Estimates, from a fitted model

At 300 K, Pr5Y3S12 has an ML-estimated transverse speed of sound of 2941 m/s.